Estimated by a model fitted to DFT

The Fᵢ–Cᵢ pair in GaN was studied in ML-predicted HSE06, where its binding energy (positive if they attract) (C_i(+2) + F_i(0) → C_i–F_i(+2)) equals 1.81 eV.
The Coᵢ–W_Si pair in 4H-SiC was studied in ML-estimated HSE06, where its binding energy (positive if they attract) (W_Si(-1) + Co_i(0) → W_Si–Co_i(-1)) equals 1.38 eV.
Within ML-predicted HSE06, the Mnᵢ–Ge_Al pair in AlAs is found to have a binding energy (positive if they attract) (between neutral defects) of 0.27 eV.
The Clᵢ–Ti_Ga pair in β-Ga₂O₃ was studied in ML-HSE06, where its binding energy (positive if they attract) (Ti_Ga(0) + Cl_i(-1) → Ti_Ga–Cl_i(-1)) equals 0.37 eV.
Within ML-HSE06, B on Ga's site next to Re on Ga's site in zinc-blende GaAs in F-43m is found to have a binding energy (positive if they attract) (B_Ga(0) + Re_Ga(0) → B_Ga–Re_Ga(0)) of 0.02 eV.
The Geᵢ–Ni_Ge pair in hexagonal GeO₂ was studied in ML-predicted HSE06, where its binding energy (positive if they attract) (Ni_Ge(-2) + Ge_i(+2) → Ni_Ge–Ge_i(0)) equals 4.21 eV.
The Kᵢ–P_Zr pair in monoclinic ZrO₂ in P2₁/c, monoclinic was studied in ML-predicted HSE06, where its binding energy (positive if they attract) (between neutral defects) equals 2.21 eV.
Within ML-predicted HSE06, Be on Si's site next to Ti on Si's site in HfSiO4 in I41/amd is found to have a binding energy (positive if they attract) (Fermi level at mid-gap) of 0.23 eV.